- (01-15) Ni2CS2 surface (R-3m): ML-r²SCAN surface energy γ 0.39 J m⁻²